Output of a DFT surrogate (not calculations).

Crystal  Space group  System  Theory  Remark  Result
Pb(111)/rutile-type GeO2(100) interface  -  -  ML-r²SCAN+rVV10 with HSE06 band edges  -  electron barrier -0.32 eV
In(101) on LaGaO3(010) (orthorhombic perovskite structure)  -  -  ML-r²SCAN+rVV10  this method failed a lab check  work of separation 1.67 J/m²
Al2Ga3Ag6BTe12  P21  Te vacancy  ML-HSE  further charges may be stable  transition level above valence band (0/-1) 0.94 eV
Cu2HgSrTeSe3  Cm  -  ML-r²SCAN  -  shear modulus 13.3 GPa